Machine-learning estimates:

[ML-r²SCAN with HSE06's shift] amorphous Al-Ba-Hf-O (cation ratio Al:Ba:Hf = 53:29:18) (remark: a learned potential made the glass; this method failed a lab check): estimated Eg (Tauc) = 5.5 eV
[ML-r²SCAN with HSE06's shift] amorphous Hf54Si25Ta21 oxide (remark: a learned potential made the glass; this method failed a lab check): estimated Eg (Tauc) = 5.1 eV
[ML-r²SCAN with HSE06's shift] amorphous Zr₂₈.₃Si₉.₉O₃₂.₈N₂₉.₁ (remark: a learned potential made the glass; this method failed a lab check): estimated Eg (Tauc) = 3.3 eV
[ML-r²SCAN with HSE06's shift] amorphous Hf₃₄Al₄.₁Mg₃.₃O₂₀.₅N₃₈ (remark: a learned potential made the glass; this method failed a lab check): estimated Eg (Tauc) = 3.1 eV
[ML-r²SCAN with HSE06's shift] amorphous Y-Al-Si-O (cation ratio Y:Al:Si = 47:34:19) (remark: a learned potential made the glass; this method failed a lab check): estimated Eg (Tauc) = 5.9 eV
[ML-r²SCAN with HSE06's shift] amorphous Hf₁₉.₇Si₁₇.₅O₃₉.₆N₂₃.₂ (remark: a learned potential made the glass; this method failed a lab check): estimated Eg (Tauc) = 4.0 eV
[ML-r²SCAN with HSE06's shift] amorphous B41Sb36Pb23 oxide (remark: a learned potential made the glass; this method failed a lab check): estimated Eg (Tauc) = 3.9 eV
[ML-r²SCAN with HSE06's shift] amorphous Al₂₆.₈Hf₁₄.₉Zr₂.₂O₁₉.₆N₃₆.₅ (remark: a learned potential made the glass; this method failed a lab check): estimated Eg (Tauc) = 3.6 eV
[ML-r²SCAN with HSE06's shift] amorphous Si-Al-B-O (cation ratio Si:Al:B = 50:40:10) (remark: a learned potential made the glass; this method failed a lab check): estimated Eg (Tauc) = 6.6 eV
[ML-r²SCAN with HSE06's shift] amorphous tin-silicon-selenium (27 at.% Sn, 40 at.% Si and 33 at.% Se) (remark: a learned potential made the glass; this method failed a lab check): estimated Eg (Tauc) = 0.8 eV
[ML-r²SCAN with HSE06's shift] amorphous germanium-selenium-sulfur (55 at.% Ge, 35 at.% Se and 10 at.% S) (remark: a learned potential made the glass; this method failed a lab check): estimated Eg (Tauc) = 0.7 eV
[ML-r²SCAN with HSE06's shift] amorphous Al62Co38 oxide (remark: a learned potential made the glass; this method failed a lab check): estimated Eg (Tauc) = 4.1 eV